Surrogate-model predictions

{"compound": "HfZrO4", "space_group": "Pc", "system": "nearest-neighbor pair of a vacancy on the O site and S in place of one O atom, an ordered alloy", "method": "surrogate HSE06", "complex binding energy, S_O(0) + v_O(0) → S_O–v_O(0) [eV]": 0.34}
{"compound": "theta-Al2O3", "system": "nearest-neighbour configuration of Y substituting for Al and substitutional Ga on the Al site", "method": "ML-predicted HSE06", "binding energy for all-neutral constituents [eV]": 0.01}
{"compound": "cubic GaP", "system": "S on the P sublattice immediately neighbouring In occupying one Ga site", "method": "ML-HSE06", "binding energy of the +1 complex [eV]": 0.1}
{"compound": "monoclinic HfO2", "system": "single I atom replacing O next to Ba at a site normally held by Hf", "method": "ML-HSE06", "Fermi-level-dependent binding energy at mid-gap [eV]": 1.36}